Approximate values: calculated results with some random noise added.

For P for Si in plane 1 (site 3, with 1 Ti, 1 Ge and 2 Si as neighbours) at a contact of amorphous Ti0.50(Si,Ge)0.50 on Si0.5Ge0.5, sample 1, the impurity segregation energy from the bulk expected from approximate r2SCAN (VASP, relaxed) is about -1.0 eV.
Our approximate HSE06 with spin–orbit coupling estimate of the impurity segregation energy from the bulk for silicon contacted by amorphous Ti0.50Si0.50 (wide sample 7) with Al in place of Si at site 8 of plane 4 (4 neighboring Si atoms) is about -0.82 eV.
Method: approximate HSE06 with spin–orbit coupling; property: impurity segregation energy from the bulk; structure: As_Si at the a-Co0.50Si0.50/Si contact (sample 1, plane 2, site 2, neighbours: 1 Co, 4 Si); value: about -0.8 eV.
The table lists the approximate HSE06 (VASP, unrelaxed, k points: 2) impurity segregation energy from the bulk for the As-on-Si substitution with 6 Ti and 2 Si neighbours in the film of the a-Ti0.62Si0.38-on-Si contact (site 11, sample 2) as -0.75 eV.
The approximate r2SCAN (VASP, relaxed) value of the impurity segregation energy from the bulk for In for Si in plane 3 (site 2, with 4 Si as neighbours) at a contact of amorphous Ti0.50Si0.50 on Si, sample 3 is about -1.65 eV.
For Sb for Ge in plane 4 (site 3, with 1 Ge and 3 Si as neighbours) at a contact of amorphous Ti0.50(Si,Ge)0.50 on Si0.5Ge0.5, sample 8, we find the approximate r2SCAN (VASP, relaxed, spin orbit: False) impurity segregation energy from the bulk to be -0.52 eV.
With approximate r2SCAN (VASP, relaxed), the impurity segregation energy from the bulk for Sb_Si at the a-Ni0.50Si0.50/Si contact (sample 4, plane 1, site 1, neighbours: 1 Ni, 3 Si) is -1.3 eV.
If you need the impurity segregation energy from the bulk for Sn for Si in plane 1 (site 1, with 3 Ti, 2 Ge and 1 Si as neighbours) at a contact of amorphous Ti0.62(Si,Ge)0.38 on Si0.5Ge0.5, sample 3, approximate r2SCAN (VASP, relaxed, k points: 4, spin orbit: False) gives -0.5 eV.
Note that the approximate HSE06 with spin–orbit coupling impurity segregation energy from the bulk for the As-doped a-Ti0.50Si0.50/Si contact (wide sample 4, dopant on Si site 6 in plane 1, coordination: 4 Ti + 3 Si) is -1.17 eV.
As for Al for Si in plane 4 (site 4, with 4 Si as neighbours) at a contact of amorphous Ti0.50Si0.50 on Si, sample 9, the impurity segregation energy from the bulk with approximate r2SCAN (VASP, relaxed) comes out at -0.9 eV.
What does approximate r2SCAN (VASP, relaxed, force limit: 0.01, spin orbit: False) give for the impurity segregation energy from the bulk of Sn substituting for Si in plane 4 (site 1, 4 Si neighbors) at the a-Mo0.33Si0.67/Si interface, sample 3? about 0.26 eV.
For Ga_Si at the a-Ti0.50Si0.50/Si contact (sample 3, plane 1, site 4, neighbours: 4 Ti, 4 Si), we find the approximate HSE06 with spin–orbit coupling impurity segregation energy from the bulk to be -1.5 eV.
